Tantalum incorporated on the gallium sublattice (Ta(Ga)) in Ga₂AlSb₃ (I4̄m2) was studied in ML-DFT-HSE06 (remark: further charges may be stable), where its (-/0) charge transition level above the VBM equals 0.97 eV.

Within ML-r2SCAN with HSE06 band edges, Mg on In's site in AgInS2 (I-42d) (remark: further charges may be stable) is found to have a (-/0) charge transition level above the VBM of 0.06 eV.

Within ML-DD-RSH-CAM, silver incorporated on the calcium sublattice (Ag(Ca)) in Ca₄Sb₂O (I4/mmm) (remark: further charges may be stable) is found to have a (-/0) charge transition level above the VBM of 0.08 eV.

P on Ga's site in GaInP2 (R3m) was studied in ML-DD-RSH-CAM (remark: further charges may be stable), where its (-/0) charge transition level above the VBM equals 1.65 eV.

Within ML-r2SCAN+rVV10 with HSE06 band edges, Mg on In's site in InGa3As4 (Pmn21) (remark: further charges may be stable) is found to have a (-/0) charge transition level above the VBM of 0.02 eV.

Aluminum incorporated on the silicon sublattice (Al(Si)) in silicon nitride (P6₃/m) was studied in ML-DFT-r2SCAN (remark: further charges may be stable), where its (-/0) charge transition level above the VBM equals 0.73 eV.

An arsenic vacancy defect (Vac(As)) in HgGa₄As₄S (R3m) was studied in ML-DD-RSH-CAM (remark: further charges may be stable), where its (-/0) charge transition level above the VBM equals 0.95 eV.

Interstitial F in Ba2TeF2 (I4/mmm) was studied in ML-r2SCAN with HSE06 band edges (remark: further charges may be stable), where its (-/0) charge transition level above the VBM equals 0.55 eV.